Machine-learning estimates, not calculations

ML-estimated HSE06 gives carbon on the oxygen site beside bromine substituting for oxygen in β-Ga2O3 a defect-pair binding energy for Br_O(+1) + C_O(-2) → Br_O–C_O(-1) of 1.28 eV.

ML-predicted HSE06 predicts that phosphorus at a hafnium site beside lanthanum on the hafnium site in polar orthorhombic HfO2 has a complex binding energy, La_Hf(-1) + P_Hf(-1) → La_Hf–P_Hf(-2) of 0.28 eV.

ML-predicted HSE06 predicts that carbon at an aluminum site paired with a hafnium atom occupying an aluminum site in θ-Al2O3 has a binding energy (positive if they attract) (C_Al(-1) + Hf_Al(+1) → C_Al–Hf_Al(0)) of 1.57 eV.

surrogate HSE06 predicts that the 1NN complex of a single Mg atom replacing Zr with Li on the Zr sublattice in monoclinic ZrO2 has a complex binding energy with E_F at the conduction band's bottom of -0.88 eV.

ML-predicted HSE06 predicts that a nearest-neighbor pair of a F atom at an interstitial site and an Ag atom occupying a C site in diamond (C) (remark: shallow levels aren't counted) has a (-2/-3) level measured from the valence band maximum of 4.49 eV.

ML-estimated HSE06 gives a nearest-neighbor pair of sulfur at a fluorine site and germanium on the calcium site in fluorite CaF2 a charge-conserving binding energy for Ge_Ca(+2) + S_F(+1) → Ge_Ca–S_F(+3) of 0.77 eV.

estimated HSE06 predicts that Nb substituting for Si adjacent to substitutional Mg on the Si site in α-quartz SiO2 has a complex binding energy for total charge 0 of 1.81 eV.

ML-HSE06 predicts that a vacancy of Ga next to interstitial N in wurtzite GaN (remark: shallow levels aren't counted) has a distance of the +1/0 level below the conduction band of 2.12 eV.

estimated HSE06 gives Sn substituting for C immediately neighbouring Mg at a site normally held by Si in 4H-SiC a binding energy (positive if they attract) (Mg_Si(-2) + Sn_C(0) → Mg_Si–Sn_C(-2)) of 0.07 eV.

surrogate HSE06 gives substitutional P on the Zn site in the first coordination shell of Cu at a site normally held by Zn in zincite (ZnO) a binding energy (attraction positive) for Cu_Zn(0) + P_Zn(+3) + e⁻ → Cu_Zn–P_Zn(+2) of 1.28 eV.

ML-predicted HSE06 gives the F_i defect immediately neighbouring Cd on the In sublattice in bixbyite In2O3 a binding energy (positive if they attract) (Cd_In(-1) + F_i(-1) → Cd_In–F_i(-2)) of -0.3 eV.

ML-predicted HSE06 predicts that the +2 state of mobile interstitial Cr in InGaAs2 (ordered zinc-blende) has a kinetic barrier to long-range diffusion of 0.68 eV.

ML-HSE06 predicts that S occupying one O site with interstitial Cr as its nearest neighbour in HfZrO4 (space group Pc) (an ordered alloy) has a binding energy at E_F = the host's own trapped hole's level of -4.27 eV.

ML-predicted HSE06 gives Ba on the Be sublattice and the Zn-on-Be substitution side by side in wurtzite BeO (remark: shallow levels aren't counted) a (+2/+1) level measured from the valence band maximum of 0.77 eV.

surrogate HSE06 gives the Sc_Mg-Sr_Mg pair in MgO (space group Fm-3m) (remark: shallow levels aren't counted) a thermodynamic 0/-1 level above the valence band of 6.4 eV.

ML-estimated r2SCAN gives the Te_N–V_N complex in charge state -2 in wurtzite AlN a hopping barrier for long-range diffusion of 5.05 eV.